# Neural-network predictions

Compound  Space group  System  Method  Remark  Result
interface of Pb₀.₅Ba₀.₅ZrO₃ with Ba₀.₅Pb₀.₅Hf₀.₇₅Ge₀.₂₅O₃ on PrScO₃(001)  -  -  an ML model of a dielectric-dependent hybrid+SOC  this method failed a lab check  valence-band offset (first layer minus the second layer) 0.24 eV
BiTiNbO₆  P2₁/c, #14  -  ML-hybrid DFT (HSE06)  -  estimated energy gap 3.74 eV
Fm-3m Pt(100) on R3c ZnSnO3(11-20)  -  -  ML-r2SCAN+rVV10 with HSE06 band edges  this method failed a lab check  Schottky barrier to the conduction band 0.68 eV
Sn3GeS8  P-4  -  ML-r2SCAN+rVV10  -  electron effective mass m* 0.40 m0
interface of β-Ga₂O₃ with β-Al₀.₇₅In₀.₅Ga₀.₇₅O₃ on β-AlIn₀.₂₅Ga₀.₇₅O₃(−201)  -  -  an ML model of a dielectric-dependent hybrid+SOC  this method failed a lab check  conduction-band offset (second layer minus the first layer) 0.21 eV
monolayer HfS2 on Au(100)  -  -  ML-r2SCAN+rVV10 with HSE06 band edges  this method failed a lab check  Schottky barrier to the conduction band 0.33 eV
(110) B₆Al₃Ge₂Si surface  P2₁, #4  -  ML-DFT-PBEsol  -  electron work function 4.48 eV
MnCo₅Ga₄  R-3m, #166  -  ML-DFT (r2SCAN)  -  Drude plasma energy ħΩ_p 3.25 eV
Cu8SnGe5  I-4  -  ML-DFT (r2SCAN)  -  compression modulus 106 GPa
Pt₃Si(10-1) (C2/m)/Ba₂HfS₄(001) (I4/mmm) stack  -  -  ML-r2SCAN+rVV10 with HSE06 band edges  this method failed a lab check  Schottky barrier to the conduction band -0.28 eV
MoN  P-6m2, #187  migration of the nitrogen vacancy, path: the easiest  ML-r2SCAN on a learned potential's paths  -  migration energy 1.59 eV
interface of KNbO₃ with AgSbTe₃ on PbZr₀.₇₅Sn₀.₂₅O₃(001)  -  -  an ML model of a dielectric-dependent hybrid+SOC  this method failed a lab check  conduction-band offset (second layer minus the first layer) 0.28 eV
Li₈Ta₂O₉  P-1, #2  interstitial oxygen (Oᵢ)  ML-hybrid DFT (HSE06)  further charges may be stable  (0/−1) level relative to the valence band maximum 2.38 eV
a-Hf-B-O (cation ratio Hf:B = 88:12)  -  -  ML-r2SCAN+rVV10  a learned potential made the glass  mass per unit volume 8.86 g/cm³
LiY2CuSe4  R3m  interstitial Li  ML-r2SCAN with HSE06 band edges  further charges may be stable  (+1/0) level relative to the valence band maximum 1.97 eV
RbNaNpBr₆  P31m, #157  -  ML-r2SCAN+rVV10  -  estimated energy gap 1.60 eV
Ga₆GeRuPt₈Au₈  Pm, #6  -  ML-DFT (r2SCAN)  -  estimated energy gap 0.00 eV
CaAg2GeSe4  I-42m  -  ML-DFT (r2SCAN)  -  modulus of elasticity in shear 7.6 GPa
Na₄GeO₄  P-1, #2  -  ML-DFT (r2SCAN)  -  electron effective mass m* 0.44 m0
ZnRh₂O₄(110) (Fd-3m)/Al₄C₃(0001) (R-3m) interface  -  -  ML-r2SCAN+rVV10  this method failed a lab check  interfacial work of separation 2.19 J/m^2
a-Si₀.₄₃₁C₀.₃₇₅N₀.₁₉₄:H (28 at.% H, ρ = 2.686 g/cm³)  -  -  ML-r2SCAN+rVV10  a learned potential made the glass  E 226 GPa
DyMg2Fe7Mo3O22  Pnma  at 300 K  ML-r2SCAN+U  -  lattice contribution to thermal conductivity in the isotopically pure limit 2.63 W m-1 K-1
(11-20) Bi₂HgSe₄ surface  R-3m, #166  -  ML-DFT (r2SCAN)  -  specific surface energy 0.37 J/m^2
Nb(110) on BN(0001) (layered boron nitride structure)  -  -  ML-r2SCAN+rVV10 with HSE06 band edges  -  Schottky barrier to the conduction band 2.60 eV
Be₂Si₂As₃P  C2, #5  substitutional selenium impurity at the phosphorus site (SeP)  ML-hybrid DFT (HSE06)  further charges may be stable  (0/−1) level relative to the valence band maximum 1.82 eV
La₃Pd₇Cu₂  R-3m, #166  -  ML-DFT (r2SCAN)  -  Drude plasma energy ħΩ_p 2.76 eV
YPt₃(100) (Pm-3m)/YPO₄(100) (I4₁/amd) interface  -  -  ML-r2SCAN+rVV10  this method failed a lab check  interfacial work of separation 1.14 J/m^2
Ag4HgGe2Te7  Cc  Ge vacancy, in the growth that favours it most  ML-r2SCAN with HSE06 band edges  further charges may be stable  defect formation energy E^f for a mid-gap Fermi level 1.33 eV
(001) Hf₄OFe surface  P2/m, #10  -  ML-r2SCAN+rVV10  -  electron work function 3.78 eV
CsAuBr₂  R-3m, #166  -  ML-r2SCAN+rVV10  -  effective mass of holes 2.91 m0
K3NaSrAl2WO9  Cm  -  ML-hybrid DFT (HSE06)  -  estimated energy gap 5.14 eV
Ba₂La₂BrClO₄  P4mm, #99  -  ML-r2SCAN+rVV10  -  effective mass of holes 2.16 m0